Formula  Method  Remark  Predicted Tauc optical gap [eV]
amorphous Sb28Se44S28  ML-r²SCAN with HSE06's shift  a learned potential made the glass; this method failed a lab check  1.33
non-crystalline Ti₀.₇₅Nb₀.₂₅O₂.₁₂₅  ML-r²SCAN with HSE06's shift  a learned potential made the glass; this method failed a lab check  4.03
amorphous Hf64Si22B14 oxynitride with 29% N  ML-r²SCAN with HSE06's shift  a learned potential made the glass; this method failed a lab check  4.08
amorphous Al59Nb30Sc11 oxide  ML-r²SCAN with HSE06's shift  a learned potential made the glass; this method failed a lab check  4.47
non-crystalline Si₀.₄₆Al₀.₃₉P₀.₁₅O₁.₈₈  ML-r²SCAN with HSE06's shift  a learned potential made the glass; this method failed a lab check  6.79
amorphous Ge30Si5Se65  ML-r²SCAN with HSE06's shift  a learned potential made the glass; this method failed a lab check  1.50
non-crystalline Hf₀.₆₉Al₀.₂Ta₀.₁₁O₁.₉₅₅  ML-r²SCAN with HSE06's shift  a learned potential made the glass; this method failed a lab check  5.13
amorphous Si57Al36B7 oxynitride with 56% N  ML-r²SCAN with HSE06's shift  a learned potential made the glass; this method failed a lab check  4.98
non-crystalline SiAlOxNy (Si:Al = 84:16, O:N = 50:50)  ML-r²SCAN with HSE06's shift  a learned potential made the glass; this method failed a lab check  5.21
non-crystalline Y₀.₆₅Ta₀.₃₅O₁.₈₅  ML-r²SCAN with HSE06's shift  a learned potential made the glass; this method failed a lab check  5.07
non-crystalline Hf₀.₆₉Ta₀.₁₇Si₀.₁₄O₂.₀₈₅  ML-r²SCAN with HSE06's shift  a learned potential made the glass; this method failed a lab check  5.11
non-crystalline Hf₀.₈₅K₀.₁₅O₁.₇₇₅  ML-r²SCAN with HSE06's shift  a learned potential made the glass; this method failed a lab check  5.49
amorphous Ni76Zr21Ba3 oxide  ML-r²SCAN with HSE06's shift  a learned potential made the glass; this method failed a lab check  4.30
non-crystalline Zr₀.₆₂Hf₀.₂₈Si₀.₁O₂  ML-r²SCAN with HSE06's shift  a learned potential made the glass; this method failed a lab check  5.23
non-crystalline Pb₀.₆Ta₀.₄O₁.₆  ML-r²SCAN with HSE06's shift  a learned potential made the glass; this method failed a lab check  3.60
amorphous Ta93Hf7 oxide  ML-r²SCAN with HSE06's shift  a learned potential made the glass; this method failed a lab check  4.67